Rough figures, taken from calculations and perturbed at random.

Q: What is the approximate r²SCAN top of the highest hop in which the guest moves for Sc-vacancy-assisted migration of Sc-site Al in bixbyite Sc2O3 (-3 charge state)? A: about 2.04 eV.
For Sc migration by the vacancy mechanism in GaN (P63mc, wurtzite, on Ga's site, paired with a vacancy of Ga, charge -3), the top of the highest hop in which the guest moves at the approximate HSE level of theory is about 1.9 eV.
Within approximate r²SCAN, the top of the highest hop in which the guest moves for O-vacancy-assisted migration of O-site F in MgO (+1 charge state) (remark: At the highest saddle the closed shell isn't the lowest electronic state) comes to about 3.1 eV.
At the approximate r²SCAN level, the top of the highest hop in which the guest moves for N-vacancy-assisted migration of N-site O in rock-salt ZrN is about 1.94 eV.
With approximate r²SCAN, the top of the highest hop in which the guest moves for N migration by the vacancy mechanism in InP (F-43m, zinc-blende, on P's site, paired with a vacancy of P, charge +1) is 2.3 eV.
This section concerns Si-vacancy-assisted migration of Si-site Al in 3C-SiC (-1 charge state) (remark: The program warned of excitonic_instability at the lowest form or on the highest hop, so an electronic state may not be the lowest; At the highest saddle the closed shell isn't the lowest electronic state; If the spin changes on the way, to 2 unpaired electrons, the barrier in r2SCAN could be as low as 4.79 eV; If the spin changes on the way, to 2 unpaired electrons, the barrier in HSE06 could be as low as 5.42 eV), whose top of the highest hop in which the guest moves in approximate HSE is about 5.4 eV.
According to approximate HSE, the top of the highest hop in which the guest moves for Sn-vacancy-assisted migration of Sn-site Ti in rutile SnO2 (-4 charge state) equals about 2.28 eV.
The approximate HSE functional places the top of the highest hop in which the guest moves for Be-vacancy-assisted migration of Be-site Cu in wurtzite BeO (-2 charge state, unpaired electrons: 1) at 0.41 eV.
If approximate r²SCAN is used for Ti-vacancy-assisted migration of Ti-site Sn in TiN, the resulting top of the highest hop in which the guest moves is 2.07 eV.
With approximate HSE, the top of the highest hop in which the guest moves for In-vacancy-assisted migration of In-site Ga in InP (-3 charge state) is about 2.50 eV.
At the approximate r²SCAN level, the top of the highest hop in which the guest moves for Zn-vacancy-assisted migration of Zn-site Na in ZnO (-3 charge state) (remark: The guest and the vacancy have formal charges of one sign, so they may repel, and be kept together only by the definition) is about 0.32 eV.
At the approximate r²SCAN level, the top of the highest hop in which the guest moves for C-vacancy-assisted migration of C-site O in 4H-SiC (+2 charge state) is 2.34 eV.
The predicted top of the highest hop in which the guest moves for C-vacancy-assisted migration of C-site Ga in diamond-cubic C (-2 charge state, unpaired electrons: 1) (remark: r2SCAN's barrier changed by -0.39 eV from the smaller supercell to the larger, so it may not be converged in the cell's size), using approximate HSE, is 8.61 eV.
According to approximate HSE, the top of the highest hop in which the guest moves for Si-vacancy-assisted migration of Si-site S in 3C-SiC (+1 charge state, unpaired electrons: 1) equals 1.74 eV.
